Estimated by a model fitted to DFT

ML-estimated r2SCAN meta-GGA predicts that I_i migration in hafnium dioxide (HfO2) (Pca21) (polar orthorhombic, triply positive) has a migration barrier of 1.79 eV.
ML-predicted r2SCAN meta-GGA predicts that Ti migration by the interstitial mechanism in Y2O3 (Ia-3) (bixbyite, charge +1) has a migration barrier of 1.85 eV.
ML-predicted HSE06 hybrid DFT predicts that Pt_i migration in dicopper oxide (Cu2O) (Pn-3m) (cuprite, doubly positive) has a migration barrier of 1.06 eV.
ML-estimated r2SCAN meta-GGA predicts that Mo migration by the vacancy mechanism in BeO (P63mc) (wurtzite, on Be's site, paired with a vacancy of Be, charge -2) has a migration barrier of 2.4 eV.
ML-estimated HSE06 hybrid DFT gives V_O-mediated P_O diffusion in aluminium oxide (Al2O3) (R-3c) (corundum, singly positive) a migration barrier of 2.65 eV.
surrogate r2SCAN meta-GGA predicts that As migration by the vacancy mechanism in Ni (Fm-3m) (fcc, on Ni's site, paired with a vacancy of Ni) has a migration barrier of 1.25 eV.
estimated r2SCAN meta-GGA predicts that V_Ag-mediated In_Ag diffusion in elemental silver (Ag) has a migration barrier of 0.68 eV.
ML-HSE06 hybrid DFT gives V_C-mediated Zn_C diffusion in silicon carbide (SiC) (F-43m) (3C, net charge 0) a migration barrier of 5.63 eV.
ML-r2SCAN meta-GGA predicts that Mg migration by the vacancy mechanism in C (Fd-3m) (diamond-cubic, on C's site, paired with a vacancy of C, charge -2) has a migration barrier of 8.06 eV.
ML-HSE06 hybrid DFT predicts that Pt_i migration in stannous oxide (SnO) (P4/nmm) (tetragonal, singly positive) has a migration barrier of 0.79 eV.
ML-predicted r2SCAN meta-GGA predicts that Pd_i migration in indium sesquioxide (In2O3) (Ia-3) (bixbyite, net charge 0) has a migration barrier of 0.76 eV.
ML-estimated HSE06 hybrid DFT gives Zr_i migration in lanthanum(III) oxide (La2O3) (P-3m1) (hexagonal, net charge +4) a migration barrier of 1.68 eV.
surrogate r2SCAN meta-GGA gives V_Se-mediated Si_Se diffusion in zinc(II) selenide (ZnSe) (doubly negative) a migration barrier of 2.44 eV.
ML-predicted r2SCAN meta-GGA predicts that Ti_i migration in stannic oxide (SnO2) (P42/mnm) (rutile, doubly positive) has a migration barrier of 1.14 eV.
ML-estimated r2SCAN meta-GGA gives V_O-mediated Te_O diffusion in zinc(II) oxide (ZnO) (singly positive) a migration barrier of 2.45 eV.
estimated r2SCAN meta-GGA predicts that Pd_i migration in scandium(III) oxide (Sc2O3) (Ia-3) (bixbyite, doubly positive) has a migration barrier of 1.82 eV.
estimated r2SCAN meta-GGA predicts that Nb_i migration in tungsten diselenide (WSe2) (P63/mmc) (bulk 2H, doubly positive) has a migration barrier of 1.7 eV.
estimated r2SCAN meta-GGA predicts that Pd migration by the interstitial mechanism in HfSiO4 (I41/amd) (zircon-type, charge +1) has a migration barrier of 0.39 eV.
estimated r2SCAN meta-GGA predicts that B migration by the vacancy mechanism in Mo (Im-3m) (bcc, on Mo's site, paired with a vacancy of Mo) has a migration barrier of 1.41 eV.
ML-predicted HSE06 hybrid DFT predicts that V_O-mediated As_O diffusion in zirconium orthosilicate (ZrSiO4) (I41/amd) (zircon-type, singly negative) has a migration barrier of 4.08 eV.
ML-predicted r2SCAN meta-GGA gives Nb_i migration in gallium(III) phosphide (GaP) (triply positive) a migration barrier of 1.78 eV.
ML-predicted r2SCAN meta-GGA predicts that Mn_i migration in germanium (Ge) (triply positive) has a migration barrier of 0.69 eV.
ML-predicted HSE06 hybrid DFT predicts that V_Ti-mediated Mn_Ti diffusion in titania (TiO2) (I41/amd) (anatase, singly negative) has a migration barrier of 2.44 eV.
surrogate r2SCAN meta-GGA gives Ta_i migration in calcium fluoride (CaF2) (Fm-3m) (fluorite-type, triply positive) a migration barrier of 2.46 eV.